* Mg14ZrAl [Amm2]: ML-DFT-r2SCAN shear modulus 23.6 GPa